Ce(111) on NaTaO3(120) by ML-r2SCAN+rVV10 with HSE06 band edges -> electron Schottky barrier -0.11 eV
Zn(0001) on CaF2(111) by ML-r2SCAN+rVV10 with HSE06 band edges -> electron Schottky barrier 3.68 eV
La(001) on Y2Si2O7(110) by ML-r2SCAN+rVV10 with HSE06 band edges -> electron Schottky barrier 1.35 eV
Ni(111) on KBr(001) (rock salt structure) by ML-r2SCAN+rVV10 with HSE06 band edges -> electron Schottky barrier 2.15 eV